Output of a DFT surrogate for possibly hypothetical materials (not simulated directly):

SrSc4In5 (P4/mmm) was studied in ML-r2SCAN, where its incompressibility equals 58 GPa.
Within ML-r2SCAN, TmTiC2 (C2/m) is found to have an incompressibility of 168 GPa.